These calculated values have been blurred a little, so none is exact.

When a titanium–vacancy defect pair (Ti_Si–V_Si) in beta-silicon nitride (remark: the host may rearrange around Ti_Si–v_Si(-2); Ti_Si–v_Si(-4) may not be converged; Ti_Si–v_Si can rearrange into a lower defect) is treated with approximate r²SCAN, the (2-/4-) thermodynamic transition level above the valence band edge is about 2.09 eV.
The (0/1-) thermodynamic transition level above the valence band edge for C on O's site next to Sr on Hf's site in HfZrO4 (Pc, an ordered alloy), according to approximate HSE06, is about 3.32 eV.
The approximate r²SCAN value of the (3-/5-) thermodynamic transition level above the valence band edge for a strontium–tungsten defect pair (Sr_Hf–W_Hf) in HZO (Pc, #7, ordered alloy) (remark: some electrons of Sr_Hf–W_Hf(-5) may be the host's own; Sr_Hf–W_Hf(-5) may not be converged) is about 4.3 eV.
With exchange and correlation described by approximate PBE0, the (1+/2-) thermodynamic transition level above the valence band edge for a lutetium–nitrogen defect pair (Lu_Hf–N_O) in m-hafnia (remark: the host may rearrange around Lu_Hf–N_O(+1)) is 2.39 eV.
Based on approximate r²SCAN, the (2+/0) thermodynamic transition level above the valence band edge for a sulfur–selenium defect pair (S_As–Se_As) in zinc-blende gallium(III) arsenide (remark: the host may rearrange around S_As–Se_As(0)) is estimated at about 1.16 eV.
The approximate PBE0 number for the (0/1-) thermodynamic transition level above the valence band edge of B on Si's site next to Zr on Si's site in α-quartz SiO2 (P3221) is about 2.8 eV.
Our approximate r²SCAN estimate of the (1+/0) thermodynamic transition level above the valence band edge for a carbon dopant on a nitrogen site in c-boron nitride is about -0.37 eV.
Property: (1-/2-) thermodynamic transition level above the valence band edge; system: a gallium monovacancy in beta-gallium(III) oxide (remark: the host may rearrange around v_Ga(-2); v_Ga can rearrange into a lower defect); approximate HSE06 value: about 2.0 eV.
Using approximate PBE0, we find that the (1-/2-) thermodynamic transition level above the valence band edge for a zinc–zinc defect pair (Zn_Al–Zn_Al) in alpha-aluminum oxide (R-3c, #167) is about 2.24 eV.
Within approximate HSE06, the (0/1-) thermodynamic transition level above the valence band edge for a vacancy–vacancy defect pair (V_C–V_C) in diamond (carbon) comes to 1.9 eV.
